Estimates, from a fitted model

For each compound: ML-estimated ε_0; ML-estimated energy gap [eV]; ML-estimated electronic dielectric constant
HgNb$_4$Mg$_2$Ba$_6$O$_{19}$: 36 3.52 4.49
Cs$_3$NaW$_2$O$_8$: 7.0 5.30 2.81
NiGe$_3$S$_6$: 11 1.50 8.0
Re$_2$SiH$_4$O$_{10}$ [Fddd]: 6.1 3.72 3.14
B$_2$PN$_3$Cl$_2$: 4.0 5.25 2.88
Sc$_{0.45}$In$_{0.55}$N (scandium indium nitride): 38 2.24 7.6
HO$_2$La [P2$_1$/m]: 18 5.37 3.79
Sr$_3$CrO$_6$ (strontium chromium oxide): 12 1.45 4.13